Li$_3$Sc$_3$TiSe$_8$ in R$\bar{3}$m by ML-r2SCAN+rVV10, without spin-orbit coupling, over all directions -> mean electron mass 1.24 electron masses
Rb$_2$PtS$_2$ in Immm by ML-r2SCAN+rVV10 -> mean electron mass 0.87 electron masses
LiAgIn$_2$S$_4$ in I$\bar{4}$ by ML-r2SCAN+rVV10 -> mean electron mass 0.242 electron masses
Gd$_3$As$_3$Se$_4$S$_8$ in P1 by ML-r2SCAN -> mean electron mass 0.93 electron masses
Cs3MnCl5 in I4/mcm by ML-r2SCAN+U+rVV10 -> mean electron mass 13.2 electron masses
NiTiTeO6 in P-31c by ML-r2SCAN+U -> mean electron mass 1.39 electron masses
Sc$_3$TlMo$_2$O$_{12}$ in I4$_1$/a by ML-r2SCAN -> mean electron mass 1.92 electron masses
Bi$_2$Sb$_2$Te$_3$Se$_3$ in P6$_3$/mmc by ML-r2SCAN -> mean electron mass 0.170 electron masses
K$_2$LiTlBr$_6$ in Fm$\bar{3}$m by ML-r2SCAN+rVV10 -> mean electron mass 0.33 electron masses
CsPbZnCl5 in C2/c by ML-r2SCAN+U+rVV10 -> mean electron mass 0.95 electron masses
CsRbFeH$_2$F$_3$ in P2$_1$/c by ML-r2SCAN -> mean electron mass 31 electron masses
Y$_2$Zr$_2$S$_7$ in Imm2 by ML-r2SCAN -> mean electron mass 0.63 electron masses